Ru(0001) on Ti-ended Ti3AlC2(0001) (312 MAX structure) by ML-r²SCAN+rVV10 (remark: this method failed a lab check) => ideal work of separation (W_sep) 5.6 J m⁻²